Surrogate-model predictions

When Ni₃P(110) (I4̄) grown on PtAl(110) (P2₁3) is calculated with ML-predicted r2SCAN+rVV10, the work of separation is 2.63 J/m².

We ran ML-predicted r2SCAN+rVV10 on AgMg(110)/baryte-structured BaSO₄(100) (remark: this method failed a lab check: a work of adhesion's change between two substrates) and found that its work of separation is 0.63 J/m².

We ran ML-predicted r2SCAN+rVV10 on I41/amd ZrSiO4(110) on C2/c YNbO4(010) and found that its work of separation is 1.02 J/m².

We ran ML-predicted r2SCAN+rVV10 on Al(001)/orthorhombic perovskite-structured LaScO₃(010) (remark: this method failed a lab check: a work of adhesion's change between two substrates) and found that its work of separation is 1.65 J/m².

We ran ML-predicted r2SCAN+rVV10 on TaAs₂(101̄) (C2/m) grown on BaAl₂Te₄(100) (P4/nbm) (remark: this method failed a lab check: work of separation) and found that its work of separation is 0.38 J/m².

We ran ML-predicted r2SCAN+rVV10 on P63/mmc Nb2GaC(10-10) on Fm-3m Li3Sb(110) (remark: this method failed a lab check: work of separation) and found that its work of separation is 1.18 J/m².

We ran ML-predicted r2SCAN+rVV10 on R-3m LiPb(10-11) on I-42d SiO2(110) (remark: this method failed a lab check: work of separation) and found that its work of separation is 2.21 J/m².

When P6/mmm ThIr5(0001) on P21/m Pt6Si5(001) is calculated with ML-predicted r2SCAN+rVV10, the work of separation is 4.89 J/m².

When LaMg₃(110) (Fm3̄m) grown on GaP(100) (F4̄3m) is calculated with ML-predicted r2SCAN+rVV10 (remark: this method failed a lab check: work of separation), the work of separation is 2.05 J/m².

When Pd₄S(001) (P4̄2₁c) grown on Hf₂Si(101) (I4/mcm) is calculated with ML-predicted r2SCAN+rVV10, the work of separation is 5.04 J/m².

When CaMg₂N₂(101̄1) (P3̄m1) grown on Hf₂N₂S(011̄1) (P3̄m1) is calculated with ML-predicted r2SCAN+rVV10, the work of separation is 1.47 J/m².

When CoGe(110) (C2/m) grown on Ho(101̄0) (P6₃/mmc) is calculated with ML-predicted r2SCAN+rVV10, the work of separation is 3.59 J/m².